Machine-learning estimates for possibly hypothetical materials (not first-principles results):

At the ML-r²SCAN level, (Dy,Li)Ox-inserted amorphous SiO2/HfO2 (inserted cations: 75% Dy, 25% Li) (remark: a learned potential made the glass; this method failed a lab check; the HfO2 is largely crystalline) shows a threshold voltage shift of -0.57 V. According to ML-r²SCAN, (Sc,Ce)Ox-inserted amorphous SiO2/HfO2 (inserted cations: 75% Sc, 25% Ce) (remark: a learned potential made the glass; this method failed a lab check; the HfO2 is largely crystalline) has a threshold voltage shift of -0.30 V. According to ML-r²SCAN, (Ce,P)Ox-inserted amorphous SiO2/HfO2 (inserted cations: 50% Ce, 50% P) (remark: a learned potential made the glass; this method failed a lab check; the HfO2 is largely crystalline) has a threshold voltage shift of -0.58 V. According to ML-r²SCAN, amorphous SiO2/HfO2 with a dipole layer of Po oxide (remark: a learned potential made the glass; this method failed a lab check; the HfO2 is largely crystalline) has a threshold voltage shift of -0.84 V. At the ML-r²SCAN level, the amorphous SiO2/HfO2 interface with 10.9×10¹⁴ cations per cm² (50% Al, 50% Mg) added as an oxide layer (remark: a learned potential made the glass; this method failed a lab check; the HfO2 is largely crystalline) shows a threshold voltage shift of -0.13 V. According to ML-r²SCAN, (Nb,Sn)Ox-inserted amorphous SiO2/HfO2 (inserted cations: 50% Nb, 50% Sn) (remark: a learned potential made the glass; this method failed a lab check; the HfO2 is largely crystalline) has a threshold voltage shift of -0.16 V. At the ML-r²SCAN level, (Rb,Ta)Ox-inserted amorphous SiO2/HfO2 (inserted cations: 75% Rb, 25% Ta) (remark: a learned potential made the glass; this method failed a lab check; the HfO2 is largely crystalline) shows a threshold voltage shift of -1.59 V. At the ML-r²SCAN level, (Th,Ce)Ox-inserted amorphous SiO2/HfO2 (inserted cations: 75% Th, 25% Ce) (remark: a learned potential made the glass; this method failed a lab check; the HfO2 is largely crystalline) shows a threshold voltage shift of -0.44 V. According to ML-r²SCAN, (Ga,Gd)Ox-inserted amorphous SiO2/HfO2 (inserted cations: 75% Ga, 25% Gd) (remark: a learned potential made the glass; this method failed a lab check; the HfO2 is largely crystalline) has a threshold voltage shift of -0.06 V. At the ML-r²SCAN level, (B,Na)Ox-inserted amorphous SiO2/HfO2 (inserted cations: 75% B, 25% Na) (remark: a learned potential made the glass; this method failed a lab check; the HfO2 is largely crystalline) shows a threshold voltage shift of -0.79 V. At the ML-r²SCAN level, amorphous SiO2/HfO2 with an oxide layer of 75% La and 25% W (remark: a learned potential made the glass; this method failed a lab check; the HfO2 is largely crystalline) shows a threshold voltage shift of -0.50 V. According to ML-r²SCAN, (Tc,Sn)Ox-inserted amorphous SiO2/HfO2 (inserted cations: 75% Tc, 25% Sn) (remark: a learned potential made the glass; this method failed a lab check; the HfO2 is largely crystalline) has a threshold voltage shift of -0.15 V. According to ML-r²SCAN, (Nb,Ac)Ox-inserted amorphous SiO2/HfO2 (inserted cations: 75% Nb, 25% Ac) (remark: a learned potential made the glass; this method failed a lab check; the HfO2 is largely crystalline) has a threshold voltage shift of -0.29 V. At the ML-r²SCAN level, (Al,Zr)Ox-inserted amorphous SiO2/HfO2 (inserted cations: 50% Al, 50% Zr) (remark: a learned potential made the glass; this method failed a lab check; the HfO2 is largely crystalline) shows a threshold voltage shift of 0.04 V. At the ML-r²SCAN level, amorphous SiO2/HfO2 with a dipole layer of Tm oxide (remark: a learned potential made the glass; this method failed a lab check; the HfO2 is largely crystalline) shows a threshold voltage shift of -0.24 V. According to ML-r²SCAN, amorphous SiO2/HfO2 with an oxide layer of 75% Y and 25% P (remark: a learned potential made the glass; this method failed a lab check; the HfO2 is largely crystalline) has a threshold voltage shift of -0.34 V. At the ML-r²SCAN level, amorphous SiO2/HfO2 with an oxide layer of 75% Yb and 25% Ga (remark: a learned potential made the glass; this method failed a lab check; the HfO2 is largely crystalline) shows a threshold voltage shift of -0.18 V. At the ML-r²SCAN level, (Pb,Rb)Ox-inserted amorphous SiO2/HfO2 (inserted cations: 75% Pb, 25% Rb) (remark: a learned potential made the glass; this method failed a lab check; the HfO2 is largely crystalline) shows a threshold voltage shift of -1.28 V. At the ML-r²SCAN level, (Ga,C)Ox-inserted amorphous SiO2/HfO2 (inserted cations: 75% Ga, 25% C) (remark: a learned potential made the glass; this method failed a lab check; the HfO2 is largely crystalline) shows a threshold voltage shift of 0.05 V. At the ML-r²SCAN level, (Ac,Ge)Ox-inserted amorphous SiO2/HfO2 (inserted cations: 75% Ac, 25% Ge) (remark: a learned potential made the glass; this method failed a lab check; the HfO2 is largely crystalline) shows a threshold voltage shift of -0.53 V. At the ML-r²SCAN level, (Pr,Ti)Ox-inserted amorphous SiO2/HfO2 (inserted cations: 50% Pr, 50% Ti) (remark: a learned potential made the glass; this method failed a lab check; the HfO2 is largely crystalline) shows a threshold voltage shift of -0.33 V. At the ML-r²SCAN level, (Nb,Hg)Ox-inserted amorphous SiO2/HfO2 (inserted cations: 75% Nb, 25% Hg) (remark: a learned potential made the glass; this method failed a lab check; the HfO2 is largely crystalline) shows a threshold voltage shift of -0.48 V. At the ML-r²SCAN level, an amorphous SiO2/HfO2 stack with a layer of gadolinium oxide at a cation areal density of 10.9×10¹⁴ cm⁻² (remark: a learned potential made the glass; this method failed a lab check; the HfO2 is largely crystalline) shows a threshold voltage shift of -0.45 V. At the ML-r²SCAN level, amorphous SiO2/HfO2 with an oxide layer of 75% W and 25% Na (remark: a learned potential made the glass; this method failed a lab check; the HfO2 is largely crystalline) shows a threshold voltage shift of -0.67 V. At the ML-r²SCAN level, (Zr,Th)Ox-inserted amorphous SiO2/HfO2 (inserted cations: 75% Zr, 25% Th) (remark: a learned potential made the glass; this method failed a lab check; the HfO2 is largely crystalline) shows a threshold voltage shift of -0.18 V. At the ML-r²SCAN level, amorphous SiO2/HfO2 with a dipole layer of Sn oxide (remark: a learned potential made the glass; this method failed a lab check; the HfO2 is largely crystalline) shows a threshold voltage shift of -0.02 V. At the ML-r²SCAN level, (Pr,Nb)Ox-inserted amorphous SiO2/HfO2 (inserted cations: 75% Pr, 25% Nb) (remark: a learned potential made the glass; this method failed a lab check; the HfO2 is largely crystalline) shows a threshold voltage shift of -0.46 V. According to ML-r²SCAN, amorphous SiO2/HfO2 with an oxide layer of 50% Rb and 50% Zr (remark: a learned potential made the glass; this method failed a lab check; the HfO2 is largely crystalline) has a threshold voltage shift of -1.15 V. At the ML-r²SCAN level, (Th,Sr)Ox-inserted amorphous SiO2/HfO2 (inserted cations: 75% Th, 25% Sr) (remark: a learned potential made the glass; this method failed a lab check; the HfO2 is largely crystalline) shows a threshold voltage shift of -0.61 V. According to ML-r²SCAN, amorphous SiO2/HfO2 with an oxide layer of Nb, at 3.6×10¹⁴ cations/cm² (remark: a learned potential made the glass; this method failed a lab check; the HfO2 is largely crystalline) has a threshold voltage shift of -0.24 V. At the ML-r²SCAN level, (Be,Tl)Ox-inserted amorphous SiO2/HfO2 (inserted cations: 75% Be, 25% Tl) (remark: a learned potential made the glass; this method failed a lab check; the HfO2 is largely crystalline) shows a threshold voltage shift of -0.30 V. According to ML-r²SCAN, (La,Al)Ox-inserted amorphous SiO2/HfO2 (inserted cations: 50% La, 50% Al) (remark: a learned potential made the glass; this method failed a lab check; the HfO2 is largely crystalline) has a threshold voltage shift of -0.35 V.